Surrogate-model predictions

compound, method, remark, result
Ti3AlC (100) on a CoPt (100) substrate, ML-r2SCAN+rVV10, -, ideal work of separation (W_sep) 4.64 J m-2
P6/mmm MgB2(10-11) on Imma BaAg2(112), ML-r2SCAN+rVV10, -, ideal work of separation (W_sep) 1.5 J m-2
P4/mmm CoPt(001) on Pmc21 AlGaN2(010) [wurtzite (10-10)], ML-r2SCAN+rVV10, this method failed a lab check: work of separation, ideal work of separation (W_sep) 2.75 J m-2
Ni3C (10-14) on a TaRu (101) substrate, ML-r2SCAN+rVV10, -, ideal work of separation (W_sep) 4.48 J m-2
ZnAl2O4 (110) on a KBr (110) substrate, ML-r2SCAN+rVV10, -, ideal work of separation (W_sep) 0.58 J m-2
Co2FeAl (100) on a V2B3 (010) substrate, ML-r2SCAN+rVV10, -, ideal work of separation (W_sep) 4.79 J m-2
Fm-3m ZrB12(100) on Im-3m Nb(100), ML-r2SCAN+rVV10, -, ideal work of separation (W_sep) 5.21 J m-2
Ag3PO4 (110) on a Cu3TaTe4 (110) substrate, ML-r2SCAN+rVV10, -, ideal work of separation (W_sep) 1.02 J m-2
CsCuO (110) on an IrF3 (0001) substrate, ML-r2SCAN+rVV10, -, ideal work of separation (W_sep) 1.3 J m-2
Fm-3m Ni(110) on Fm-3m TiC(100), ML-r2SCAN+rVV10, -, ideal work of separation (W_sep) 2.99 J m-2
V3B4 (110) on an Ag (111) substrate, ML-r2SCAN+rVV10, -, ideal work of separation (W_sep) 2.43 J m-2
Pm-3m TmTl(110) on P63/mmc AlTi4N3(0001), ML-r2SCAN+rVV10, -, ideal work of separation (W_sep) 3.11 J m-2
SrP (10-10) on a LaSF (001) substrate, ML-r2SCAN+rVV10, -, ideal work of separation (W_sep) 0.92 J m-2
Fm-3m HfN(100) on Pnnm RuSb2(101), ML-r2SCAN+rVV10, this method failed a lab check: work of separation, ideal work of separation (W_sep) 2.05 J m-2
Fd-3m LaRh2(100) on P6/mmm NdGa2(10-12), ML-r2SCAN+rVV10, -, ideal work of separation (W_sep) 3.14 J m-2
interface between Pb (111) and Mo2N (101), ML-r2SCAN+rVV10, "this method has passed no lab check, and failed one on pairs that react", separation work 1.7 J m-2
TaMoN (001) on a Ni3Se2 (10-11) substrate, ML-r2SCAN+rVV10, -, ideal work of separation (W_sep) 1.48 J m-2
Au (111) on a Cu2SnTe3 (101) substrate, ML-r2SCAN+rVV10, -, ideal work of separation (W_sep) 1.26 J m-2
NiSi (111) on a NdTe (100) substrate, ML-r2SCAN+rVV10, -, ideal work of separation (W_sep) 2.01 J m-2
ZrTe (11-20) on a Ti5Si3 (0001) substrate, ML-r2SCAN+rVV10, -, ideal work of separation (W_sep) 2.8 J m-2
Cmcm HfSi2(010) on P6/mmm TaB2(0001), ML-r2SCAN+rVV10, -, ideal work of separation (W_sep) 5.03 J m-2
KH (110) on a Sr3Sn2O7 (100) substrate, ML-r2SCAN+rVV10, -, ideal work of separation (W_sep) 0.68 J m-2
PrMg (110) on a Ti2InN (10-10) substrate, ML-r2SCAN+rVV10, -, ideal work of separation (W_sep) 1.68 J m-2
Cu3Au (111) on a Ti2GaN (10-11) substrate, ML-r2SCAN+rVV10, -, ideal work of separation (W_sep) 2.54 J m-2
V3B2 (201) on a SrHfO3 (001) substrate, ML-r2SCAN+rVV10, this method failed a lab check: work of separation, ideal work of separation (W_sep) 2.69 J m-2
TiGa3 (112) on a NiGe (001) substrate, ML-r2SCAN+rVV10, -, ideal work of separation (W_sep) 2.4 J m-2
Ba3SnO (100) on a NbIr3 (100) substrate, ML-r2SCAN+rVV10, -, ideal work of separation (W_sep) 2.82 J m-2
TaO2 (110) on a Ba2ZnSb2 (010) substrate, ML-r2SCAN+rVV10, this method failed a lab check: work of separation, ideal work of separation (W_sep) 0.83 J m-2
Pt3Ge (112) on a LaTaO4 (001) substrate, ML-r2SCAN+rVV10, this method failed a lab check: work of separation, ideal work of separation (W_sep) 1.27 J m-2
HoRh (111) on a Mg2PN3 (100) substrate, ML-r2SCAN+rVV10, this method failed a lab check: work of separation, ideal work of separation (W_sep) 1.96 J m-2
Pd5B2 (201) on an YNi2 (111) substrate, ML-r2SCAN+rVV10, -, ideal work of separation (W_sep) 3.79 J m-2
HgIn (10-14) on a Nb (110) substrate, ML-r2SCAN+rVV10, -, ideal work of separation (W_sep) 2.44 J m-2